These calculated values have been blurred a little, so none is exact.

The approximate r2SCAN segregation energy from bulk GaN for B substituting for Al or Ga at the Al0.25Ga0.75N/GaN(0001) interface (2D concentration of 2.85×10¹⁴ atoms per cm²) is -0.12 eV.
Modelling antisite P on the In sublattice (P_In) in zinc blende InP (F-43m) with approximate r2SCAN, one finds that the ε(+/0) − E_v is about 1.0 eV.
At the approximate HSE06 level, the binding energy (isolated defects minus complex) for (Cl_O–Va_O)⁰ formed from Cl_O⁺ + Va_O⁻ for substitutional Cl on the O site complexed with a vacant O site (Cl_O–Va_O) in alpha-Al2O3 is about 1.38 eV.
For substitutional Zr on the Si site complexed with interstitial H (Zr_Si–H_i) in alpha-quartz SiO2, the binding energy (isolated defects minus complex) for E_F at the VBM at the approximate HSE06 level of theory is about 0.21 eV.
For a system consisting of Si migration by the vacancy mechanism in Ni (Fm-3m, fcc, on Ni's site, paired with a vacancy of Ni), the approximate r2SCAN three-dimensional migration energy is 1.2 eV.
The ε(2+/+) − E_v for Al on Zr's site next to C on O's site in monoclinic ZrO2 (P21/c), according to approximate PBE0, is 3.93 eV.
In this work, the unrelaxed W_sep for the largely disordered AlNi/a-ZrO2 interface, with 2 interfacial O atoms per nm² (remark: a learned potential made the glass) at the approximate r2SCAN level is about 3.3 J/m2.
With exchange and correlation described by approximate r2SCAN, the formation energy of a vacancy for Va_Cu-mediated Ni_Cu diffusion in Cu (Fm-3m, fcc) is 1.80 eV.
Based on approximate dielectric-dependent hybrid with spin–orbit coupling, the valence-band offset (BaSnO3 minus YLuO3) for BaSnO3/YLuO3 on LaScO3(001) is estimated at about -1.2 eV.
The approximate r2SCAN data give the unrelaxed W_sep for the largely disordered Mg3Mo/a-HfO2 interface, with 4.5 interfacial O atoms per nm² (remark: a learned potential made the glass) as 3.53 J/m2.
Turning to In0.125Al0.875N/Al0.0625Ga0.9375N on ZnO(0001) (remark: this method failed a lab check: barrier for holes), the approximate HSE06 with spin–orbit coupling valence-band offset (In0.125Al0.875N minus Al0.0625Ga0.9375N) amounts to about -0.34 eV.
In the case of a Σ5(310) grain boundary in Mo with C in hole 1 and C in hole 2, in a 2-fold cell, the segregation energy per point defect from approximate r2SCAN (VASP, on a learned potential's structure, cutoff ev: 450, mesh ang: 32, semicore: True) is about -2.13 eV.
At the approximate HSE06 level, the segregation energy from bulk In0.5Al0.5As for In0.5Al0.5As on In0.5Ga0.5As(001) with F incorporated interstitially at the interface (2D concentration of 1.44×10¹⁴ atoms per cm²) is 0.02 eV.
Within approximate HSE06 with spin–orbit coupling, the segregation energy relative to the bulk for sulfur incorporated in the film on the silicon site surrounded by 4 titanium and 4 silicon atoms (site 12) in sample 1 of silicon contacted with amorphous Ti0.33Si0.67 comes to about -2.2 eV.
Using approximate r2SCAN, we find that the binding energy (isolated defects minus complex) for (Si_Zr–O_i)²⁺ formed from Si_Zr⁰ + O_i²⁺ for substitutional Si on the Zr site complexed with an O interstitial (Si_Zr–O_i) in baddeleyite (ZrO2) (remark: the host may rearrange around Si_Zr–O_i(+2)) is about 0.6 eV.
The value we adopt for the approximate r2SCAN ε(0/2−) − E_v of Ti on Hf's site next to interstitial H in HfO2 (Pca21) is about 3.54 eV.
